# Neural-network predictions for possibly hypothetical materials

cadmium(II) selenide (CdSe) in Pm-3n
functional: ML-r2SCAN+rVV10
distance to the next valence band: 0.002 eV

MgFeRhS4 in Imma
functional: ML-r2SCAN+U
Debye temperature of the mean phonon frequency: 468 K

RbPaOS2 in P21/m
functional: ML-r2SCAN + SOC
conduction spin splitting coefficient α: 0.0000 eV Å

Pd3AuP8 in P4/mmm
functional: ML-r2SCAN
cohesive energy: 3.83 eV/atom

Ca5OSe4 in I4
functional: ML-r2SCAN+rVV10
hole mass (in the ab plane): 0.96 m_e

Mg3(BO3)P in P63/mmc, 300 K
functional: ML-r2SCAN
median speed (heat carriers): 4.20 km/s

Mg5In2Ga in Immm
functional: ML-r2SCAN
elastic constant (C33): 74 GPa

ZnInYO6 in P-31c
functional: ML-r2SCAN shifted to the HSE06 gap
onset of direct absorption at 1 per μm: 3.61 eV